ML estimates for real and hypothetical materials (not first-principles results):

formula; symmetry; method; remark; result
crystalline Ta3Ir–a-HfO2 interface; -; ML-DFT-r2SCAN; "a learned potential made the glass; this method failed a lab check"; effective work function 3.88 eV
TaSe2 contact to monolayer SnS2; -; ML-r2SCAN+rVV10; -; unrelaxed W_sep 0.24 J m⁻²
PbCoRuO4; P63, No. 173; ML-r2SCAN+U; -; formation energy per atom -1.18 eV per atom
ZnCd3Te3Se; P63/mmc, No. 194; ML-DFT-r2SCAN; -; shear modulus G 15.9 GPa
C8H9N5O2S(1-30) surface; P-1, No. 2; ML-RPBE; -; RPBE adsorption energy of H 0.53 eV
Ir7InGa2; I4/mmm, No. 139; ML-DFT-r2SCAN; -; estimated band gap E_g 0.00 eV
amorphous Ni69B19Cu12; -; ML-DFT-r2SCAN; a learned potential made the glass; energy of formation from the elements -0.02 eV per atom
Ca3VN3(001)/CuSbS2(001) interface; -; ML-r2SCAN+rVV10 with HSE06 band edges; -; barrier height for holes going from Ca3VN3 to CuSbS2 0.14 eV